Ca5V2B6O19 (Ama2), neutral V vacancy, V-rich
functional: ML-r2SCAN
formation energy: 12.88 eV

ScZr5 (P6/mmm, No. 191), neutral V_Zr defect, Zr-rich
functional: ML-r2SCAN
formation energy: 2.44 eV

Co2CrTa (Fm-3m, No. 225), neutral V_Co defect, Co-rich
functional: ML-r2SCAN
formation energy: 1.73 eV

MgCr2Ni2O8 (R3m), neutral O vacancy, O-rich
functional: ML-r2SCAN+U
formation energy: 3.01 eV

Al5CuO9 (P-3, No. 147), neutral V_O defect, O-rich
functional: ML-r2SCAN
formation energy: 2.21 eV

chromium(III) nitride (CrN) (P-6m2, No. 187), neutral V_Cr defect, Cr-rich
functional: ML-r2SCAN
formation energy: 1.02 eV

Hf2Zn3Zr (P4/mmm, No. 123), neutral V_Zr defect, Zr-rich
functional: ML-r2SCAN
formation energy: 2.41 eV

Ba8O24Se7Zr (I4mm, No. 107), neutral V_Se defect, Se-rich
functional: ML-r2SCAN
formation energy: 3.29 eV

Ba2Se (P-3m1), neutral Se vacancy, Se-rich
functional: ML-r2SCAN+rVV10
formation energy: 4.89 eV

dirhodium trisulfate (Rh2(SO4)3) (R-3, No. 148), neutral V_S defect, S-rich
functional: ML-r2SCAN
formation energy: 7.37 eV

PdSi2 (Fm-3m, No. 225), neutral V_Si defect, Si-rich
functional: ML-r2SCAN
formation energy: -0.08 eV

N8Ti9 (P-31m, No. 162), neutral V_N defect, N-rich
functional: ML-r2SCAN
formation energy: 3.24 eV